Surrogate-model predictions

I4/mmm Gd2BiO2(103) on Fm-3m CaF2(110) was studied in ML-estimated r2SCAN+rVV10 (remark: this method failed a lab check: work of separation), where its work of interfacial separation equals 0.86 J/m².
a film of Lu(10-10) on ZnGeN2(010) was studied in ML-estimated r2SCAN+rVV10 (remark: this method failed a lab check: work of separation), where its work of interfacial separation equals 3.54 J/m².